ML-HSE06 hybrid DFT predicts that GaAl7N8 (space group P3m1) has a predicted E_g of 5.34 eV.

ML-r2SCAN meta-GGA predicts that the (21-31) facet of Hf6TcO12 (space group No. 148) has a valence band maximum below the vacuum level of 4.01 eV.

ML-r2SCAN+rVV10 with HSE06 band edges gives Al(111) on top of lithiophosphate-type Li3PO4(010) a Schottky barrier Φ_n of 3.48 eV.

ML-r2SCAN meta-GGA gives phosphorus in copper at 650 K a ΔG_seg at grain boundaries of -0.85 eV.